formula, symmetry, functional, effective hole mass [mₑ]
monoclinic Cs3Na3Se8Y2Zr, #12, ML-r2SCAN+rVV10, 0.96
monoclinic Ca2CuF12PdSr2, #14, ML-r2SCAN+U, 28.0
triclinic CaCr2CuO8, #2, ML-r2SCAN, 7.3
Cu2MnHfS4, Pmn21, ML-r2SCAN+rVV10, 2.34